These calculated values have been blurred a little, so none is exact

## monoclinic HfO2, one N atom in place of a host O atom with the Lu_Hf substitutional defect as its nearest neighbour
approximate HSE06 results
remark: the host may rearrange around Lu_Hf–N_O(+2); the host may rearrange around Lu_Hf–N_O(+1)
+2/+1 ionization level above the VBM: 1.88 eV

## β-Ga2O3, C atom occupying an O site next to Zr substituting for Ga
approximate HSE06 results
remark: C_O–Zr_Ga(+4) has rearranged away from the named sites; C_O–Zr_Ga(+4) may not be converged
+4/+1 level below the conduction band minimum: 1.79 eV